formula & space group & theory & maximum local magnetic moment [μB] \\
\hline
IrRhEu$_2$O$_6$ & P2$_1$/c & ML-HSE06 & 6.4 \\
Al$_4$MnTi$_{11}$ & Amm2 & ML-r²SCAN & 2.87 \\
NiUC$_2$ & P4/nmm & ML-r²SCAN & 1.25 \\
HfRu$_{17}$Gd$_6$O$_{36}$ & P1 & ML-r²SCAN & 7.1 \\